Ga16Cu10Au in R3 by ML-r²SCAN => interband ε2 (5 eV) 5.0
Rh2PtTi in I4/mmm by ML-r²SCAN => interband ε2 (5 eV) 6.9
Ag3Ru2Ca2 in C2/m by ML-r²SCAN => interband ε2 (5 eV) 4.4
Y2Ni5Zn5 in Pmmm by ML-r²SCAN => interband ε2 (5 eV) 5.9
La4CoRh in C2/m by ML-r²SCAN => interband ε2 (5 eV) 5.2
Nd2IrC2 in Pnma by ML-r²SCAN => interband ε2 (5 eV) 7.5
NiZnTi in P-62m by ML-r²SCAN => interband ε2 (5 eV) 7.2
La3ScNb8Cu3O27 in R-3m by ML-r²SCAN => interband ε2 (5 eV) 4.5
Na3Ag3Bi2Br16 in R-3m by ML-r2SCAN+rVV10 => interband ε2 (5 eV) 2.5
Zr7Nb4GaN12 in Pm by ML-r²SCAN => interband ε2 (5 eV) 7.3
Ir3Cu in P4/mmm by ML-r²SCAN => interband ε2 (5 eV) 5.9
Sc4Sb2Te in I-42d by ML-r2SCAN+rVV10 => interband ε2 (5 eV) 9
Ca2TiIr4In3 in P-4m2 by ML-r²SCAN => interband ε2 (5 eV) 5.9
Ti4AsSe3 in I4/mmm by ML-r2SCAN+rVV10 => interband ε2 (5 eV) 9
RuOs2Ir in Amm2 by ML-r²SCAN => interband ε2 (5 eV) 12
Hf2Rh2Au in P4/mbm by ML-r²SCAN => interband ε2 (5 eV) 11